Neural-network predictions for real and hypothetical materials (not simulated directly)

According to ML-PBEsol, MgZr16Cu2Mo2Pd9Se2 [Cm, No. 8] has a magnetisation of 0.028 T.

At the ML-r²SCAN level, BaW6S8 [R-3] shows a reflectance (550 nm) of 39.1 %.

At the ML-r2SCAN+rVV10 level, Ni2PTe2 [P6_3/mmc, No. 194] shows an absorption of a small sphere in water (400 to 700 nm) of 16.1 μm²/μm³.

According to ML-r²SCAN, Ti2Ag2InSb [I-42d] (at 300 K) has a frequency below which heat is carried (50%) of 39.2 cm-1.

According to ML-r²SCAN, ScAg2Au8 [C2/m, No. 12] has a resistivity times mean free path of 16.8 ×10⁻¹⁶ Ω m².

At the ML-r2SCAN+rVV10 level, RbBa8TlIn3P3O2 [I4/mcm, No. 140] shows a cohesive energy of 3.79 eV/atom.

At the ML-HSE06 level, Na2RhH5 [Pnma, No. 62] shows an estimated least direct gap of 3.80 eV.

At the ML-r2SCAN shifted to the HSE06 gap level, Sr3Ca3Al4B2O15 [C2, No. 5] shows a Abbe number of 58.9.

According to ML-r2SCAN+U, Ba3Co2O8 [R-3m, No. 166] has a hole mass (in the ab plane) of 6.9 m_e.

At the ML-r²SCAN level, Ca3Zn2Pd4 [C2/m] shows a hydrostatic bulk modulus of 67 GPa.

According to ML-r²SCAN, Th3GaN [Pm-3m, No. 221] has an absorption of a small sphere in water (400 to 700 nm) of 17.0 μm²/μm³.

At the ML-r²SCAN level, PrAl5Pd [Cmcm] shows a transverse sound speed of 3.37 km/s.